Machine-learning estimates, not calculations

An Ag dopant on a B site adjacent to a Te dopant on an As site (Ag_B–Te_As) in cubic BAs in F-43m was studied in ML-predicted HSE06, where its pair binding energy for (Ag_B–Te_As)′ from Ag_B′′ + Te_As• (energy cost of separating the pair) equals 1.22 eV. A Mn dopant on an Al site adjacent to an Al vacancy defect (Mn_Al–Vac_Al) in wurtzite AlN in P63mc was studied in ML-estimated HSE06, where its pair binding energy for (Mn_Al–Vac_Al)′′ from Mn_Al′ + Vac_Al′ (energy cost of separating the pair) equals 0.63 eV. Within surrogate HSE06, a F dopant on an O site adjacent to a Sb dopant on a Si site (F_O–Sb_Si) in alpha-quartz SiO2 is found to have a pair binding energy for neutral pair from neutral constituents (energy cost of separating the pair) of 4.56 eV. An Al dopant on a Si site adjacent to an Al dopant on a Si site (Al_Si–Al_Si) in 3C-SiC was studied in ML-predicted HSE06, where its pair binding energy for neutral pair from neutral constituents (energy cost of separating the pair) equals 0.17 eV. A Hf vacancy defect adjacent to a native O interstitial (Vac_Hf–O_i) in monoclinic HfO2 was studied in ML-HSE06, where its pair binding energy for (Vac_Hf–O_i)′′′′′′ from Vac_Hf′′′′ + O_i′′ (energy cost of separating the pair) equals -0.61 eV. Within surrogate HSE06, a Te dopant on a N site adjacent to an Y dopant on a Ga site (Te_N–Y_Ga) in alpha-GaN is found to have a pair binding energy for neutral pair from neutral constituents (energy cost of separating the pair) of -0.02 eV. Within ML-predicted HSE06, an Al dopant on an In site adjacent to a K dopant on an In site (Al_In–K_In) in bixbyite In2O3 is found to have a pair binding energy for Fermi level in the middle of the gap (energy cost of separating the pair) of 0.47 eV. Substitutional Sr adjacent to a native C interstitial (Sr_C–C_i) in C in Fd-3m was studied in estimated HSE06, where its pair binding energy for (Sr_C–C_i)′ from Sr_C′ + C_i× (energy cost of separating the pair) equals 3.92 eV. Within estimated HSE06, an In antisite on the P site adjacent to a Zn dopant on an In site (In_P–Zn_In) in zinc-blende InP in F-43m is found to have a pair binding energy for (In_P–Zn_In)•• from In_P•• + Zn_In′ + h⁺ (energy cost of separating the pair) of 1.4 eV. Within estimated HSE06, a Ge dopant on a Ga site adjacent to vanadium in an interstitial position in β-Ga2O3 is found to have a pair binding energy for (Ge_Ga–vanadium_i)• from Ge_Ga• + vanadium_i× (energy cost of separating the pair) of 0.07 eV. Sb on Zr's site next to interstitial O in monoclinic ZrO2 in P21/c was studied in ML-estimated HSE06, where its pair binding energy for (Sb_Zr–O_i)′ from Sb_Zr• + O_i′′ (energy cost of separating the pair) equals 0.53 eV. A F dopant on a S site adjacent to Mn in an interstitial position (F_S–Mn_i) in molybdenite (MoS2) in P63/mmc was studied in ML-HSE06, where its pair binding energy for Fermi level in the middle of the gap (energy cost of separating the pair) equals 0.88 eV. Ag on Si's site next to As on Si's site in diamond cubic Si in Fd-3m was studied in surrogate HSE06, where its pair binding energy for Fermi level in the middle of the gap (energy cost of separating the pair) equals 0.84 eV. A Na dopant on a Hf site adjacent to a Sb dopant on a Hf site (Na_Hf–Sb_Hf) in ZrHfO4 in Pc (long-range-ordered alloy) was studied in estimated HSE06, where its pair binding energy for Fermi level at the conduction band minimum (energy cost of separating the pair) equals -0.19 eV. Within ML-predicted HSE06, Ge on Si's site next to Sn on Si's site in beta-Si3N4 in P63/m is found to have a pair binding energy for Fermi level at the conduction band minimum (energy cost of separating the pair) of -2 eV. Within estimated HSE06, a Ge dopant on an Al site adjacent to H in an interstitial position (Ge_Al–H_i) in theta-Al2O3 is found to have a pair binding energy for (Ge_Al–H_i)′′ from Ge_Al′ + H_i′ (energy cost of separating the pair) of -0.15 eV. Zn incorporated on the B sublattice paired with a vacant N site in h-boron nitride was studied in estimated HSE06, where its pair binding energy for neutral pair from neutral constituents (energy cost of separating the pair) equals 6.03 eV. A Cl dopant on an O site adjacent to a Sc dopant on a Ge site (Cl_O–Sc_Ge) in rutile GeO2 was studied in ML-HSE06, where its pair binding energy for neutral pair from neutral constituents (energy cost of separating the pair) equals 3.9 eV. A Ge dopant on a Sn site adjacent to K in an interstitial position (Ge_Sn–K_i) in rutile SnO2 was studied in ML-estimated HSE06, where its pair binding energy for (Ge_Sn–K_i)•• from Ge_Sn• + K_i• (energy cost of separating the pair) equals -0.05 eV. Within estimated HSE06, a Zn vacancy defect adjacent to Li in an interstitial position (Vac_Zn–Li_i) in B4 ZnO is found to have a pair binding energy for Fermi level at the conduction band minimum (energy cost of separating the pair) of 2.51 eV. A C dopant on an O site adjacent to Li in an interstitial position (C_O–Li_i) in rock-salt MgO was studied in ML-HSE06, where its pair binding energy for (C_O–Li_i)• from C_O× + Li_i• (energy cost of separating the pair) equals 0.28 eV. Ga on Zn's site next to Lu on Zn's site in ZnTe in F-43m was studied in estimated HSE06, where its pair binding energy for (Ga_Zn–Lu_Zn)× from Ga_Zn′ + Lu_Zn• (energy cost of separating the pair) equals 0.49 eV. Substitutional S adjacent to C in an interstitial position (S_Ge–C_i) in diamond-cubic Ge in Fd-3m was studied in estimated HSE06, where its pair binding energy for (S_Ge–C_i)• from S_Ge• + C_i× (energy cost of separating the pair) equals 1.7 eV. A Ge dopant on a La site adjacent to a Te dopant on an O site (Ge_La–Te_O) in hexagonal La2O3 in P-3m1 was studied in ML-estimated HSE06, where its pair binding energy for neutral pair from neutral constituents (energy cost of separating the pair) equals 1.37 eV.